# Machine-learning estimates for possibly hypothetical materials

[ML-r2SCAN with HSE06 band edges] Y5Sn3 on a ZnSe(110) substrate (remark: this method failed a lab check): Schottky barrier to the conduction band = 0.36 eV
[ML-DFT (r2SCAN)] CsHgSn (P4/nmm): incompressibility = 14.4 GPa
[ML-DFT (r2SCAN)] (11-20)-oriented Ge4Mn3Zn surface (R-3m): energy of adsorption of COOH (r²SCAN meta-GGA) = -1.03 eV
[ML-r2SCAN+rVV10] glassy Ge–P–Se (55 at.% Ge, 16 at.% P and 29 at.% Se) (remark: a learned potential made the glass): mass density (ρ) = 4.64 g cm⁻³
[ML-r2SCAN+rVV10 on a learned potential's paths] GeLu4Te7 (P-3m1), Ge interstitial migration, ion charge: 2, path: the easiest: migration barrier = 0.93 eV
[ML-DFT (r2SCAN)] glassy Al0.55Si0.35Y0.1Ox (remark: a learned potential made the glass): formation energy per atom (ΔEf) = -3.11 eV per atom
[ML-hybrid DFT (HSE06)] B12O13Si4 (P-3m1): electronic dielectric constant = 3.48
[ML-DFT (r2SCAN)] Ti3C2Bi (P63/mmc), (0001) surface: work function φ = 4.81 eV
[ML-r2SCAN+rVV10] monolayer BiOBr on Ru(11-20): work of separation without relaxation = 0.82 J/m^2
[ML-DFT (r2SCAN)] (2 1 1)-oriented Ni12TiY3 surface (Im-3m): surface energy σ = 1.92 J/m^2
[ML-DFT (r2SCAN)] Co2PdW (P-1): E_form = 0.09 eV per atom
[ML-r2SCAN+rVV10] titanium nickel stannide (F-43m): E_form = -0.58 eV per atom